Approximate values from a learned model for materials that may not exist (not first-principles results)

formula & symmetry & method & distance to the next conduction band of its spin [eV] \\
\hline
Nd$_8$NiCr$_7$O$_{24}$ & P$\bar{1}$ & ML-r²SCAN+U & 0.56 \\
Ca$_3$Ni$_5$O$_8$ & R$\bar{3}$m & ML-r²SCAN+U & 0.05 \\
K2Sr2MoO6 & C2/m & ML-r2SCAN & 0.09 \\
CaZnVF$_6$ & P$\bar{3}$1c & ML-r²SCAN+U & 1.21 \\
V$_2$O$_5$ & P2$_1$/c & ML-r²SCAN+U & 0.03 \\
C$_{13}$H$_{20}$Br$_2$S$_4$Ni & P$\bar{1}$ & ML-r²SCAN+rVV10 & 0.32 \\
Tl$_2$PuI$_6$ & P$\bar{3}$1m & ML-r²SCAN+rVV10 & 0.04 \\
SnCrS$_2$F & P2$_1$/m & ML-r2SCAN & 0.08 \\
Ba$_2$CeOsO$_6$ & Fm$\bar{3}$m & ML-r2SCAN & 0.03 \\
Rb3Np2PuS6 & C2/m & ML-r²SCAN+rVV10 & 0.03 \\
URb$_2$I$_4$F$_2$ & P321, no. 150 & ML-r²SCAN+U & 0.02 \\
NpTaAsO$_6$ & P$\bar{3}$1c & ML-r²SCAN+U & 0.00 \\
Na$_2$Li$_4$Tb$_3$Mn$_3$O$_{18}$ & Pc & ML-r²SCAN+U & 0.01 \\
Sc$_2$FeAlO$_6$ & R$\bar{3}$ & ML-r²SCAN+U & 0.03 \\
BiFe$_2$CrO$_6$ & R3 & ML-r²SCAN+U & 0.05 \\
Cs4OsO4 & I4/m & ML-r²SCAN+rVV10 & 0.02 \\
BaCd$_2$MnTe$_4$ & Cmcm & ML-r²SCAN+rVV10 & 0.08 \\
Mg13UFe3B4O25 & P212121 & ML-r²SCAN+U & 0.01 \\
C13H11CuBrO6 & P-1 & ML-r²SCAN+rVV10 & 0.33 \\
SbMoF6 & Fm-3m & ML-r²SCAN+U & 0.31 \\
SrCoF$_4$ & I4$_1$/a & ML-r²SCAN+U & 0.02 \\
C$_6$H$_{16}$Cu$_2$F$_4$N$_2$O$_6$As$_2$ & P2$_1$/c & ML-r²SCAN+rVV10 & 0.00 \\
C$_{13}$H$_{11}$MnNO$_6$ & P$\bar{1}$ & ML-r²SCAN+rVV10 & 0.10 \\
CrSb5(SO4)6 & P1 & ML-r²SCAN+U & 0.10 \\
Sr3CoNbO7 & P1 & ML-r²SCAN+U & 0.75 \\
Gd$_5$Ga$_3$Sn$_2$O$_{20}$ & I4$_1$22 & ML-r²SCAN+U & 0.04 \\
CrSnNbO$_6$ & P4$_2$nm & ML-r2SCAN & 0.11 \\
HgCeInCl$_6$ & P$\bar{3}$1c & ML-r²SCAN+U & 0.00 \\
CrScAc$_2$Se$_6$ & P2$_1$/c, no. 14 & ML-r2SCAN & 0.06 \\
Gd3Y13O24 & P1 & ML-r2SCAN & 0.39 \\
Gd$_3$La$_{13}$O$_{24}$ & P1 & ML-r2SCAN & 0.32 \\
CuZnScO$_3$ & R3m & ML-r2SCAN & 0.90 \\